Estimated by a model fitted to DFT

Compound  Method  Remark  Work of separation [J/m²]
cubic ZrW2(111) grown on hexagonal ZnO(10-10)  ML-predicted r²SCAN+rVV10  this method failed a lab check: work of separation  2.94
Mg(0001)/C54-structured TiSi2(010) interface  ML-predicted r²SCAN+rVV10  this method has passed no lab check, and failed one on pairs that react  1.74
tetragonal MnPd(101) grown on orthorhombic LiC(112)  ML-predicted r²SCAN+rVV10  this method failed a lab check: work of separation  1.29
orthorhombic SrSn(111) grown on orthorhombic Ni2Si(100)  ML-predicted r²SCAN+rVV10  -  2.2